Approximate values: calculated results with some random noise added.

According to approximate DFT (r2SCAN), the dopant energy at the interface relative to that in bulk In0.5Al0.5P for the In0.5Al0.5P/In0.5Ga0.5P(001) heterostructure with an interfacial P atom replaced by S (1.55×10¹⁴ cm⁻²) equals 0.09 eV.
The entry for the Al0.5Ga0.5As/GaAs(001) heterostructure with an interfacial As atom replaced by Se (1.56×10¹⁴ cm⁻²) records the approximate DFT (r2SCAN) dopant energy at the interface relative to that in bulk Al0.5Ga0.5As as about 0.07 eV.
Modelling Al- or Ga-site Sn at the Al0.25Ga0.75N-on-GaN(0001) interface (0.95×10¹⁴ cm⁻²) with approximate DFT (r2SCAN), one finds that the dopant energy at the interface relative to that in bulk Al0.25Ga0.75N is about -0.09 eV.
Applied to Ge in place of Ga or In at the interface of In0.5Ga0.5As on InP(001) (1.43×10¹⁴ per cm²), approximate hybrid DFT (HSE06) gives the dopant energy at the interface relative to that in bulk In0.5Ga0.5As as -0.03 eV.
In the case of Al- or In-site Si at the In0.5Al0.5As-on-InP(001) interface (1.43×10¹⁴ cm⁻²), the dopant energy at the interface relative to that in bulk In0.5Al0.5As from approximate hybrid DFT (HSE06) is about -0.26 eV.
The dopant energy at the interface relative to that in bulk In0.5Al0.5As that approximate hybrid DFT (HSE06) assigns to Al- or In-site B at the In0.5Al0.5As-on-InP(001) interface (1.43×10¹⁴ cm⁻²) is about -0.15 eV.
In the approximate hybrid DFT (HSE06) description of Pb in place of Ge or Si at the interface of Si0.5Ge0.5 on Si(110) (1.19×10¹⁴ per cm²) (remark: the alloy is an ordered stand-in), the dopant energy at the interface relative to that in bulk Si0.5Ge0.5 is -0.05 eV.
With exchange and correlation described by approximate DFT (r2SCAN), the dopant energy at the interface relative to that in bulk GaAs for the In0.25Ga0.75As/GaAs(001) heterostructure with an interfacial As atom replaced by Te (1.56×10¹⁴ cm⁻²) is 0.0 eV.
The approximate DFT (r2SCAN) dopant energy at the interface relative to that in bulk Si0.5Ge0.5 for H_i at the Si0.5Ge0.5/Ge(001) heterointerface (0.78×10¹⁴ cm⁻²) (remark: the alloy is an ordered stand-in) is -0.01 eV.
As for Zn_Si at the GaP/Si(001) heterointerface (1.69×10¹⁴ cm⁻²), the segregation energy from bulk Si with approximate hybrid DFT (HSE06) comes out at about -0.96 eV.
In approximate hybrid DFT (HSE06), the segregation energy from bulk Ge associated with Zn_Ge at the GaAs/Ge(110) heterointerface (1.46×10¹⁴ cm⁻²) is -0.13 eV.
